Estimated by a model fitted to DFT

With ML-predicted r2SCAN+rVV10, we obtain for Al(100) with a Ta5B6(010) overlayer a work of separation of 3.64 J/m2.
Calculations on HfW2(100) with an Y3Ge5(001) overlayer with ML-predicted r2SCAN+rVV10 yield a work of separation of 3.72 J/m2.
With ML-predicted r2SCAN+rVV10, we obtain for Ag(100) with a WN(0001) overlayer a work of separation of 3.33 J/m2.
With ML-predicted r2SCAN+rVV10, we obtain for Co2MnAl(110) with a MgAu(111) overlayer a work of separation of 2.46 J/m2.
Calculations on ZnCr2O4(110) with a Tm2O3(110) overlayer with ML-predicted r2SCAN+rVV10 yield a work of separation of 1.79 J/m2.
With ML-predicted r2SCAN+rVV10, we obtain for Pnma CoB(210) on Fm-3m Na2S(111) (remark: this method failed a lab check: work of separation) a work of separation of 0.66 J/m2.
Calculations on Ta2AlC(0001) with a BaPd(010) overlayer with ML-predicted r2SCAN+rVV10 yield a work of separation of 1.5 J/m2.
Calculations on Fm-3m Pt(110) on F-43m ScNiBi(110) with ML-predicted r2SCAN+rVV10 (remark: this method failed a lab check: work of separation) yield a work of separation of 3.53 J/m2.
With ML-predicted r2SCAN+rVV10, we obtain for SnSe(010) [Cmcm] with a NbIr(100) overlayer (remark: this method failed a lab check: work of separation) a work of separation of 2.45 J/m2.
Calculations on SrMg2N2(10-11) with a Ba2ZnSb2(010) overlayer with ML-predicted r2SCAN+rVV10 yield a work of separation of 0.5 J/m2.
With ML-predicted r2SCAN+rVV10, we obtain for rhombohedral LaAlO3(10-14) with a Ba3SnO(110) overlayer (remark: this method failed a lab check: work of separation) a work of separation of 0.85 J/m2.
With ML-predicted r2SCAN+rVV10, we obtain for Immm K2PtS2(001) on P42/mnm SnO2(100) a work of separation of 0.61 J/m2.
Calculations on CuInSe2(110) with an AgInS2(110) overlayer with ML-predicted r2SCAN+rVV10 yield a work of separation of 1.08 J/m2.
Calculations on CaBr2(100) with a SrS(100) overlayer with ML-predicted r2SCAN+rVV10 yield a work of separation of 0.5 J/m2.
Calculations on I-42d ZnSiAs2(110) on Pnma YCrO3(001) with ML-predicted r2SCAN+rVV10 yield a work of separation of 1.58 J/m2.
With ML-predicted r2SCAN+rVV10, we obtain for TmTl(111) with an YCu5(0001) overlayer a work of separation of 2.64 J/m2.
Calculations on Cu3Au(100) with a HfSi2(001) overlayer with ML-predicted r2SCAN+rVV10 yield a work of separation of 3.37 J/m2.
With ML-predicted r2SCAN+rVV10, we obtain for SrP(10-10) with a Pd(110) overlayer (remark: this method failed a lab check: work of separation) a work of separation of 2.85 J/m2.
With ML-predicted r2SCAN+rVV10, we obtain for CaPtF6(01-12) with a B13C2(0001) overlayer (remark: this method failed a lab check: work of separation) a work of separation of 1.48 J/m2.
Calculations on ScAlN2(010) [wurtzite (10-10)] with a Ni(111) overlayer with ML-predicted r2SCAN+rVV10 (remark: this method failed a lab check: work of separation) yield a work of separation of 2.1 J/m2.
With ML-predicted r2SCAN+rVV10, we obtain for P-62m TaN(11-20) on P4/mmm NbRu(110) a work of separation of 3.99 J/m2.
Calculations on Pb(001) on PbO(001) (litharge structure) with ML-predicted r2SCAN+rVV10 (remark: this method failed a lab check: a work of adhesion's change between two substrates) yield a work of separation of 0.37 J/m2.
Calculations on MgSe2(110) with a Cu3Au(110) overlayer with ML-predicted r2SCAN+rVV10 (remark: this method failed a lab check: work of separation) yield a work of separation of 1.68 J/m2.
Calculations on RuSe2(100) with a KSnAs(10-10) overlayer with ML-predicted r2SCAN+rVV10 yield a work of separation of 0.85 J/m2.
With ML-predicted r2SCAN+rVV10, we obtain for SrO(100) with a WN(10-10) overlayer (remark: this method failed a lab check: work of separation) a work of separation of 0.78 J/m2.
With ML-predicted r2SCAN+rVV10, we obtain for trigonal La2O3(0001) with a La2O2Te(101) overlayer a work of separation of 0.74 J/m2.
With ML-predicted r2SCAN+rVV10, we obtain for Fd-3m Pd13Te3(111) on P4/mmm PdHg(110) a work of separation of 2.5 J/m2.
With ML-predicted r2SCAN+rVV10, we obtain for CaZn2As2(0001) with a TmTl(111) overlayer (remark: this method failed a lab check: work of separation) a work of separation of 1.57 J/m2.
With ML-predicted r2SCAN+rVV10, we obtain for AlP(100) with a Hf(0001) overlayer (remark: this method failed a lab check: work of separation) a work of separation of 3.02 J/m2.
With ML-predicted r2SCAN+rVV10, we obtain for P63/mmc Ru(10-10) on R-3c Al2O3(11-23) (remark: this method failed a lab check: work of separation) a work of separation of 1.83 J/m2.
With ML-predicted r2SCAN+rVV10, we obtain for rhombohedral InSe(0001) with a WSi2(110) overlayer (remark: this method failed a lab check: work of separation) a work of separation of 0.67 J/m2.
Calculations on the interface between Bi(0001) and Mg-terminated MgB2(0001) with ML-predicted r2SCAN+rVV10 (remark: this method has passed no lab check, and failed one on pairs that react) yield a work of separation of 0.98 J/m2.